Properties predicted by machine learning for real and hypothetical materials

4H-SiC channel with an a-Al₀.₉Zn₀.₁O₁.₄₅ dielectric / ML-r2SCAN with hybrid band edges (remark: a learned potential made the glass; this method failed a lab check) / conduction band discontinuity (insulator relative to the semiconductor) 0.62 eV
4H-SiC channel with an a-Ge₀.₉La₀.₁O₁.₉₅ dielectric / ML-r2SCAN with hybrid band edges (remark: a learned potential made the glass; this method failed a lab check) / conduction band discontinuity (insulator relative to the semiconductor) 0.09 eV
single-layer WSe₂ channel with an a-Zn₀.₆Dy₀.₄O₀.₈₇N₀.₂₂ dielectric / ML-r2SCAN with hybrid band edges (remark: a learned potential made the glass; this method failed a lab check; 4f levels left out) / conduction band discontinuity (insulator relative to the semiconductor) 1.08 eV
amorphous Sc2Si2O7 on 4H-SiC / ML-r2SCAN with hybrid band edges (remark: a learned potential made the glass; this method failed a lab check) / conduction band discontinuity (insulator relative to the semiconductor) 1.75 eV
amorphous AlNO3 on GaN / ML-r2SCAN with hybrid band edges (remark: a learned potential made the glass; this method failed a lab check) / conduction band discontinuity (insulator relative to the semiconductor) 2.58 eV
single-layer MoTe₂ channel with an a-Hf₀.₆Ta₀.₄O₂.₂ dielectric / ML-r2SCAN with hybrid band edges (remark: a learned potential made the glass; this method failed a lab check) / conduction band discontinuity (insulator relative to the semiconductor) 1.11 eV
Ga₂AsP channel with an a-Si₀.₈B₀.₂O₁.₆₃N₀.₁₈ dielectric / ML-r2SCAN with hybrid band edges (remark: a learned potential made the glass; this method failed a lab check) / conduction band discontinuity (insulator relative to the semiconductor) 3.58 eV
In₂AsP channel with an a-B₀.₇Sr₀.₃O₁.₃₅ dielectric / ML-r2SCAN with hybrid band edges (remark: a learned potential made the glass; this method failed a lab check) / conduction band discontinuity (insulator relative to the semiconductor) 3.94 eV
single-layer MoTe₂ channel with an a-Si₀.₆B₀.₄O₁.₈ dielectric / ML-r2SCAN with hybrid band edges (remark: a learned potential made the glass; this method failed a lab check) / conduction band discontinuity (insulator relative to the semiconductor) 2.78 eV
single-layer MoTe₂ channel with an a-Ge₀.₉Al₀.₁O₁.₉₅ dielectric / ML-r2SCAN with hybrid band edges (remark: a learned potential made the glass; this method failed a lab check) / conduction band discontinuity (insulator relative to the semiconductor) 0.16 eV
GaN channel with an a-Sm₀.₇Dy₀.₃O₁.₅ dielectric / ML-r2SCAN with hybrid band edges (remark: a learned potential made the glass; this method failed a lab check; 4f levels left out) / conduction band discontinuity (insulator relative to the semiconductor) 1.21 eV
amorphous Sc0.8Si0.2O1.6 on 4H-SiC / ML-r2SCAN with hybrid band edges (remark: a learned potential made the glass; this method failed a lab check) / conduction band discontinuity (insulator relative to the semiconductor) 1.13 eV